Surrogate-model predictions

{"compound": "GaN", "system": "complex formed by Al replacing Ga and Cu replacing Ga (Al_Ga–Cu_Ga)", "method": "ML-predicted DFT-HSE06", "binding energy (positive if they attract) (Al_Ga(0) + Cu_Ga(-2) → Al_Ga–Cu_Ga(-2)) [eV]": 0.02}
{"compound": "β-Si3N4", "space_group": "P63/m", "system": "Be on Si's site next to interstitial Mn", "method": "ML-predicted DFT-HSE06", "binding energy (positive if they attract) (Fermi level at mid-gap) [eV]": 2.57}
{"compound": "monoclinic ZrO2", "space_group": "No. 14", "system": "complex formed by a Be interstitial and a F interstitial (Be_i–F_i)", "method": "ML-estimated DFT-HSE06", "binding energy (positive if they attract) (Be_i(+2) + F_i(-1) → Be_i–F_i(+1)) [eV]": 0.9}
{"compound": "HfO2", "space_group": "Pca21", "system": "Y on Hf's site next to interstitial O", "method": "estimated DFT-HSE06", "binding energy (positive if they attract) (Y_Hf(-1) + O_i(-2) → Y_Hf–O_i(-3)) [eV]": 0.12}
{"compound": "romarchite (SnO)", "system": "complex formed by S replacing O and W replacing Sn (S_O–W_Sn)", "method": "ML-DFT-HSE06", "binding energy (positive if they attract) (S_O(0) + W_Sn(+2) → S_O–W_Sn(+2)) [eV]": 0}
{"compound": "theta-Al2O3", "system": "complex formed by Ba replacing Al and Te replacing O (Ba_Al–Te_O)", "method": "estimated DFT-HSE06", "binding energy (positive if they attract) (Fermi level at the valence band's top) [eV]": 2.85}
{"compound": "2H-WSe2", "space_group": "P63/mmc", "system": "Li on W's site next to interstitial Li", "method": "ML-predicted DFT-HSE06", "binding energy (positive if they attract) (Li_W(-4) + Li_i(+1) → Li_W–Li_i(-3)) [eV]": 1.87}
{"compound": "diamond (C)", "system": "complex formed by a substitutional Be impurity and a Cu interstitial (Be_C–Cu_i)", "method": "surrogate DFT-HSE06", "binding energy (positive if they attract) (Be_C(-1) + Cu_i(+1) → Be_C–Cu_i(0)) [eV]": 3.17}
{"compound": "low quartz (SiO2)", "system": "complex formed by Zn replacing Si and a Be interstitial (Zn_Si–Be_i)", "method": "ML-DFT-HSE06", "binding energy (positive if they attract) (Zn_Si(-2) + Be_i(+1) → Zn_Si–Be_i(-1)) [eV]": 3.21}
{"compound": "zinc-blende GaAs", "space_group": "F-43m", "system": "N on As's site next to interstitial F", "method": "surrogate DFT-HSE06", "binding energy (positive if they attract) (between neutral defects) [eV]": 0.49}
{"compound": "h-BN", "space_group": "No. 194", "system": "complex formed by Si replacing B and a Na interstitial (Si_B–Na_i)", "method": "ML-estimated DFT-HSE06", "binding energy (positive if they attract) (Si_B(-1) + Na_i(+1) → Si_B–Na_i(0)) [eV]": 2.11}
{"compound": "sinoite (Si2N2O)", "system": "complex formed by Ga replacing Si and a H interstitial (Ga_Si–H_i)", "method": "surrogate DFT-HSE06", "binding energy (positive if they attract) (Fermi level at the conduction band's bottom) [eV]": -0.61}
{"compound": "AlN", "system": "complex formed by Mn replacing Al and Y replacing Al (Mn_Al–Y_Al)", "method": "ML-predicted DFT-HSE06", "binding energy (positive if they attract) (Mn_Al(+1) + Y_Al(0) → Mn_Al–Y_Al(+1)) [eV]": 0.22}
{"compound": "HfSiO4", "space_group": "I41/amd", "system": "Ba on Si's site next to Zr on Hf's site", "method": "ML-predicted DFT-HSE06", "binding energy (positive if they attract) (between neutral defects) [eV]": 0.39}
{"compound": "rhombohedral LaAlO3", "space_group": "R-3c", "system": "N on O's site next to interstitial Be", "method": "estimated DFT-HSE06", "binding energy (positive if they attract) (Fermi level at mid-gap) [eV]": 1.2}
{"compound": "CuAu-type In0.5Ga0.5As", "system": "complex formed by Zn replacing Ga and a Li interstitial (Zn_Ga–Li_i), ordered alloy", "method": "ML-DFT-HSE06", "binding energy (positive if they attract) (Zn_Ga(-1) + Li_i(+1) → Zn_Ga–Li_i(0)) [eV]": 0.39}
{"compound": "c-In2O3", "system": "complex formed by Hf replacing In and Na replacing In (Hf_In–Na_In)", "method": "estimated DFT-HSE06", "binding energy (positive if they attract) (Hf_In(+1) + Na_In(0) → Hf_In–Na_In(+1)) [eV]": 0.3}
{"compound": "cubic Y2O3", "system": "complex formed by Hf replacing Y and Nb replacing Y (Hf_Y–Nb_Y)", "method": "ML-DFT-HSE06", "binding energy (positive if they attract) (Fermi level at the conduction band's bottom) [eV]": 0.32}
{"compound": "ZnSe", "system": "complex formed by Mo replacing Zn and a Mn interstitial (Mo_Zn–Mn_i)", "method": "ML-predicted DFT-HSE06", "binding energy (positive if they attract) (Mo_Zn(-1) + Mn_i(0) → Mo_Zn–Mn_i(-1)) [eV]": 0.91}
{"compound": "Si", "system": "complex formed by a Si vacancy and a vanadium interstitial", "method": "ML-predicted DFT-HSE06", "binding energy (positive if they attract) (between neutral defects) [eV]": 3.05}
{"compound": "hexagonal La2O3", "space_group": "No. 164", "system": "complex formed by C replacing La and a Na interstitial (C_La–Na_i)", "method": "estimated DFT-HSE06", "binding energy (positive if they attract) (C_La(+1) + Na_i(+1) → C_La–Na_i(+2)) [eV]": 0.6}
{"compound": "rutile SnO2", "space_group": "P42/mnm", "system": "La on Sn's site next to Y on Sn's site", "method": "estimated DFT-HSE06", "binding energy (positive if they attract) (La_Sn(0) + Y_Sn(0) → La_Sn–Y_Sn(0)) [eV]": 0.76}
{"compound": "2H-MoS2", "system": "complex formed by I replacing S and O replacing S (I_S–O_S)", "method": "ML-DFT-HSE06", "binding energy (positive if they attract) (between neutral defects) [eV]": 0.15}
{"compound": "rutile GeO2", "space_group": "No. 136", "system": "complex formed by Sr replacing Ge and an O self-interstitial (Sr_Ge–O_i)", "method": "ML-estimated DFT-HSE06", "binding energy (positive if they attract) (Sr_Ge(-2) + O_i(-2) → Sr_Ge–O_i(-4)) [eV]": -0.72}
{"compound": "4H-SiC", "space_group": "P63mc", "system": "Ag on C's site next to As on C's site", "method": "ML-DFT-HSE06", "binding energy (positive if they attract) (Ag_C(-3) + As_C(+1) → Ag_C–As_C(-2)) [eV]": 0.96}
{"compound": "monoclinic Ga2O3", "system": "complex formed by Br replacing O and an O self-interstitial (Br_O–O_i)", "method": "estimated DFT-HSE06", "binding energy (positive if they attract) (Br_O(+1) + O_i(0) → Br_O–O_i(+1)) [eV]": 0}
{"compound": "CdTe", "system": "complex formed by Al replacing Cd and Mg replacing Cd (Al_Cd–Mg_Cd)", "method": "estimated DFT-HSE06", "binding energy (positive if they attract) (Al_Cd(+1) + Mg_Cd(0) → Al_Cd–Mg_Cd(+1)) [eV]": 0.06}
{"compound": "CaF2", "space_group": "No. 225", "system": "complex formed by Ag replacing Ca and Ta replacing Ca (Ag_Ca–Ta_Ca)", "method": "ML-DFT-HSE06", "binding energy (positive if they attract) (Ag_Ca(-1) + Ta_Ca(+3) → Ag_Ca–Ta_Ca(+2)) [eV]": 1.44}
{"compound": "zinc-blende Si0.5Ge0.5", "system": "complex formed by Al replacing Ge and a Co interstitial (Al_Ge–Co_i), ordered alloy", "method": "ML-predicted DFT-HSE06", "binding energy (positive if they attract) (Al_Ge(-1) + Co_i(+1) → Al_Ge–Co_i(0)) [eV]": 0.57}
{"compound": "MgO", "space_group": "Fm-3m", "system": "Al on Mg's site next to S on O's site", "method": "ML-estimated DFT-HSE06", "binding energy (positive if they attract) (Al_Mg(+1) + S_O(+2) → Al_Mg–S_O(+3)) [eV]": -0.57}
{"compound": "ZnGaInO4", "space_group": "No. 10", "system": "complex formed by a Ga self-interstitial and an O self-interstitial (Ga_i–O_i), ordered alloy", "method": "ML-DFT-HSE06", "binding energy (positive if they attract) (Ga_i(+3) + O_i(0) → Ga_i–O_i(+3)) [eV]": 0.35}
{"compound": "zinc-blende InP", "space_group": "F-43m", "system": "As on In's site next to Sc on In's site", "method": "estimated DFT-HSE06", "binding energy (positive if they attract) (As_In(0) + Sc_In(0) → As_In–Sc_In(0)) [eV]": 0.12}